Estimated by a model fitted to DFT

Hf(0001) on PtCoO2(11−20)
functional: surrogate r²SCAN+rVV10
remark: this method has passed no lab check, and failed one on pairs that react
W_sep: 4.8 J/m2

Ni(001) on PbF2(110) (fluorite structure)
functional: surrogate r²SCAN+rVV10
remark: this method failed a lab check: a work of adhesion's change between two substrates
W_sep: 0.9 J/m2

HfSi2(010) [Cmcm] grown on AlAs(100) [F-43m]
functional: surrogate r²SCAN+rVV10
remark: this method failed a lab check: work of separation
W_sep: 2.34 J/m2

YIr2(110) [Fd-3m] grown on ZrTe(10-10) [P-6m2]
functional: surrogate r²SCAN+rVV10
W_sep: 2.09 J/m2